Machine-learning estimates, not calculations

hexagonal YGa$_{2}$(10$\bar{1}$1)/cubic NdHg(100) interface
functional: estimated r²SCAN+rVV10
W$_{sep}$: 2.05 J/m²